Approximate values from a learned model for materials that may not exist (not calculations).

ML-DD-r2SCANH with spin-orbit coupling run on BeGeP2 (I-42d, tetragonal) finished: estimated VBM–CBM gap = 1.63 eV
ML-HSE06 run on Ni2ScTe3 (P21/m, monoclinic) finished: estimated VBM–CBM gap = 0.00 eV
ML-HSE06 run on Cs3WS3 (C2/m) finished: estimated VBM–CBM gap = 1.12 eV
ML-HSE06 run on Rb5YLa4Se10 (C2/m, monoclinic) finished: estimated VBM–CBM gap = 2.99 eV
ML-HSE06 run on LiTl2PaTe4 (P2/m, monoclinic) finished: estimated VBM–CBM gap = 0.80 eV
ML-HSE06 run on Ba3SiBr2 (Immm, orthorhombic) finished: estimated VBM–CBM gap = 0.08 eV
ML-HSE06 run on Sr9Sm6Al6Tc4O35 (Immm, orthorhombic) (remark: 4f levels left out) finished: estimated VBM–CBM gap = 3.06 eV
ML-HSE06 run on YIn6Sn2 (P4/mmm, tetragonal) finished: estimated VBM–CBM gap = 0.00 eV
ML-HSE06 run on Y2CdV2Se6 (C2/m, monoclinic) finished: estimated VBM–CBM gap = 1.77 eV
ML-GW (G₀W₀@HSE06) run on Cu2ScAlS4 (I-4, tetragonal) finished: estimated VBM–CBM gap = 2.85 eV
ML-DD-r2SCANH run on Cr2Mo3O12 (R-3, rhombohedral) finished: estimated VBM–CBM gap = 5.19 eV
ML-HSE06 run on Ag2InSiSe4 (Pc) finished: estimated VBM–CBM gap = 0.72 eV